# Properties predicted by machine learning for real and hypothetical materials (not simulated directly)

Calculations on trigonal La2N3Zr (space group P-3m1) with ML-r²SCAN yield a total solar absorptance of an opaque surface of 59 %.
Calculations on CsMg4Sb3 (space group P4/mmm) with ML-r2SCAN+rVV10 yield a highest lattice vibrational frequency of 301 cm⁻¹.
Calculations on triclinic ClN9 (space group P-1) with ML-r2SCAN shifted to the HSE06 gap + SOC yield an ideal solar conversion efficiency of a 0.5 micron thick PV cell without phonon-assisted absorption of 0 %.
Calculations on cubic KO12Pu3Rb4 (space group Im-3m) with ML-r²SCAN yield a Young's modulus of 112 GPa.
With ML-r²SCAN, we obtain for monoclinic Au4Ca5 (space group C2/m) a mean interband ε″ (800–2500 nm) of 37.
Calculations on amorphous Si62Nb38 oxide with ML-r2SCAN+rVV10 (remark: a learned potential made the glass) yield a mean bond length ⟨d⟩ of 1.75 angstrom.
With ML-r²SCAN, we obtain for tetragonal Ir2LaRuSb2Si3 (space group P4mm) an imaginary part of the interband dielectric function at 1.5 eV of 16.
Calculations on orthorhombic Ba10Hg3Se2Te9 (space group Pmn2_1) with ML-r2SCAN+rVV10 and r2SCAN yield an intensity of the strongest IR band of 471 km/mol.
With ML-r2SCAN shifted to the HSE06 gap, we obtain for orthorhombic Ba3O6V (space group Cmc2_1) a static refractive index n(0) of 2.2.
With ML-r2SCAN with HSE06 band edges, we obtain for Ti2Cu3 on β-Ga2O3(001) (remark: this method failed a lab check) a p-type SBH of 4.2 eV.
With ML-r²SCAN, we obtain for orthorhombic B4ErOs (space group Pbam) an atomisation energy per atom including spin-orbit effects of 6.8 eV atom⁻¹.
Calculations on trigonal Mo4V2W3 (space group P-3m1) with ML-r²SCAN yield a net spin moment of 0.00 μB/atom.